Values estimated by a neural network for real and hypothetical materials (not first-principles results)

GaAs<sub>0.375</sub>Sb<sub>0.625</sub>–AlAs heterointerface (substrate: InAs(001)); ML-HSE06 + SOC (remark: this method failed a lab check); VBM of GaAs<sub>0.375</sub>Sb<sub>0.625</sub> relative to AlAs 0.76 eV
monolayer SnS on a CoSi<sub>2</sub>(110) electrode; ML-r²SCAN+rVV10 with HSE06 band edges (remark: this method failed a lab check); φ<sub>Bn</sub> 1.10 eV
film of cubic Ir(100) on cubic SiGe(110); ML-r²SCAN+rVV10 (remark: this method failed a lab check); work per unit area to separate the interface into two free surfaces 5.04 J/m²
amorphous Hf<sub>56</sub>B<sub>44</sub>; ML-r²SCAN (remark: a learned potential made the glass; the modulus is about 15% above a fully relaxed glass's); Young modulus 177 GPa
CoCu<sub>3</sub>Ni<sub>9</sub>Pd<sub>2</sub>(001) slab in I-4m2, no. 119; ML-RPBE; adsorption energy of atomic nitrogen at the GGA-RPBE level 0.41 eV
Ge<sub>3</sub>N<sub>4</sub> in P6<sub>3</sub>/m, no. 176, Zn dopant on a Ge site; ML-HSE (remark: further charges may be stable); (0/-1) CTL above the VBM 0.88 eV
Ni<sub>4</sub>Sr<sub>5</sub>Rh in I4/mmm, no. 139; ML-r²SCAN; compression modulus 36.7 GPa
Al<sub>0.125</sub>Ga<sub>0.875</sub>N–In<sub>0.1875</sub>Al<sub>0.125</sub>Ga<sub>0.6875</sub>N heterointerface (substrate: In<sub>0.1</sub>Ga<sub>0.9</sub>N(0001)); ML-HSE06 + SOC (remark: this method failed a lab check); VBM of Al<sub>0.125</sub>Ga<sub>0.875</sub>N relative to In<sub>0.1875</sub>Al<sub>0.125</sub>Ga<sub>0.6875</sub>N -0.13 eV
Rh(111) on HfGeO4(001) (scheelite structure); ML-r²SCAN+rVV10 with HSE06 band edges; φ<sub>Bn</sub> 2.33 eV
CoGa/InP(100) stack; ML-r²SCAN; interfacial energy σ 0.76 J/m²
Ba<sub>8</sub>Co<sub>7</sub>Ge<sub>16</sub>Ir<sub>8</sub>Pd in Amm2, no. 38; ML-r²SCAN; E<sub>form</sub> -0.52 eV atom⁻¹
ZrSe4 in I41/a, (211) surface; ML-r²SCAN; VBM depth below vacuum 5.39 eV
HfMo<sub>6</sub>S<sub>8</sub> in P1, no. 1, temperature: 300; ML-r²SCAN+rVV10; isotropic average of the lattice thermal conductivity tensor at 300 K without isotopic disorder (phonon Boltzmann equation, r2SCAN meta-GGA) 3.5 W m-1 K-1
amorphous Mo<sub>32</sub>Fe<sub>26</sub>Y<sub>24</sub>B<sub>18</sub>; ML-r²SCAN (remark: a learned potential made the glass; the modulus is about 15% above a fully relaxed glass's); Young modulus 93 GPa
crystalline Mn<sub>3</sub>Al/a-Al<sub>2</sub>O<sub>3</sub>, with 2 O/nm² at the interface; ML-r²SCAN (remark: a learned potential made the glass; this method failed a lab check); effective work function (EWF) 4.31 eV
amorphous Sc0.8Ti0.2O1.6 on 4H-SiC; ML-r²SCAN with hybrid band edges (remark: a learned potential made the glass; this method failed a lab check); conduction band offset (barrier for electrons) 0.18 eV